Estimates for ideal, clean interfaces

| crystal | theory | remark | work of separation [J m⁻²] |
|---|---|---|---|
| InGaSb₂(001) [zincblende (100)] with a VP(101̄0) overlayer | ML-predicted r²SCAN+rVV10 | this method failed a lab check: work of separation | 1.14 |
| I4/m Ti5Te4(110) on Pm-3m TmMg(100) | ML-predicted r²SCAN+rVV10 | - | 1.78 |
| ZnF₂(100) with a Pt₃Si(101̄) overlayer | ML-predicted r²SCAN+rVV10 | this method failed a lab check: work of separation | 0.65 |
| Mo(111) with a Cu₃Au(111) overlayer | ML-predicted r²SCAN+rVV10 | - | 3.52 |
| Li(110)/NbN(110) (rock salt structure) stack | ML-predicted r²SCAN+rVV10 | this method has passed no lab check, and failed one on pairs that react | 2.51 |
| KLaTe₂(112̄0) with an YScO₃(001) overlayer | ML-predicted r²SCAN+rVV10 | - | 0.93 |
| P4/mmm MnIr(110) on P21/c La2SiO5(100) | ML-predicted r²SCAN+rVV10 | this method failed a lab check: work of separation | 1.31 |
| Pb(001) on PdSi(111) (MnP structure) | ML-predicted r²SCAN+rVV10 | this method has passed no lab check, and failed one on pairs that react | 1.4 |
| TaON(100) with a cubic La(100) overlayer | ML-predicted r²SCAN+rVV10 | this method failed a lab check: work of separation | 2.62 |
| C2/c BiVO4(11-1) on I41/a CaMoO4(101) | ML-predicted r²SCAN+rVV10 | - | 1.44 |
| Ti₃AlC₂(0001) with a LaPt₂(111) overlayer | ML-predicted r²SCAN+rVV10 | - | 3.44 |
| 4H SiC(0001)A on Pnnm FeAs2(001) | ML-predicted r²SCAN+rVV10 | - | 3.08 |
| Dy₂O₃(110) with a TiRu(110) overlayer | ML-predicted r²SCAN+rVV10 | this method failed a lab check: work of separation | 2.1 |
| Au(110) with an IrO₂(100) overlayer | ML-predicted r²SCAN+rVV10 | - | 1.4 |
| ScPO₄(100) with a Sn(100) overlayer | ML-predicted r²SCAN+rVV10 | this method failed a lab check: work of separation | 0.4 |
| Li₂PdO₂(011) with an AlGaN₂(010) [wurtzite (10-10)] overlayer | ML-predicted r²SCAN+rVV10 | - | 1.93 |
| Rb₂PtS₂(011) with a Ta₄N₅(100) overlayer | ML-predicted r²SCAN+rVV10 | this method failed a lab check: work of separation | 0.7 |
| Pm-3m SrTl(110) on I4/m CsAgO(110) | ML-predicted r²SCAN+rVV10 | this method failed a lab check: work of separation | 0.85 |
| K(110) on LaGaO3(100) (orthorhombic perovskite structure) | ML-predicted r²SCAN+rVV10 | this method failed a lab check: a work of adhesion's change between two substrates | 0.76 |
| Bi₂SiO₅(110) with a Cu₃Ge(001) overlayer | ML-predicted r²SCAN+rVV10 | this method failed a lab check: work of separation | 0.88 |
| RbHoSe₂(101̄4) with a rhombohedral Al₂O₃(0001) overlayer | ML-predicted r²SCAN+rVV10 | - | 1.19 |
| ZrPtGe(001) with a NbP(103) overlayer | ML-predicted r²SCAN+rVV10 | - | 2.84 |
| tetragonal MoO₂(001) with a PdGe(101) overlayer | ML-predicted r²SCAN+rVV10 | - | 1.42 |
| MoSe₂(0001) with a Rh(111) overlayer | ML-predicted r²SCAN+rVV10 | this method failed a lab check: work of separation | 1.46 |
| Fm-3m NaCl(110) on Fm-3m LiF(100) | ML-predicted r²SCAN+rVV10 | - | 0.3 |
| P4/mmm MnPt(110) on Fm-3m RbBr(110) | ML-predicted r²SCAN+rVV10 | this method failed a lab check: work of separation | 0.56 |
| Rb₂SnCl₆(110) with a BaO(100) overlayer | ML-predicted r²SCAN+rVV10 | - | 0.22 |
| rhombohedral InSe(0001) with an Ir₂Si(001) overlayer | ML-predicted r²SCAN+rVV10 | this method failed a lab check: work of separation | 0.71 |
| P4/nmm BiOBr(001) on Pnma GdScO3(001) | ML-predicted r²SCAN+rVV10 | - | 0.54 |
| PtS(110) with a NdB₆(111) overlayer | ML-predicted r²SCAN+rVV10 | this method failed a lab check: work of separation | 1.85 |
| Pnma Ni2Si(101) on P6/mmm LaGa2(0001) | ML-predicted r²SCAN+rVV10 | - | 2.93 |
| Cmcm TiSi2(010) on I4/mmm TaNi2(112) | ML-predicted r²SCAN+rVV10 | - | 4.76 |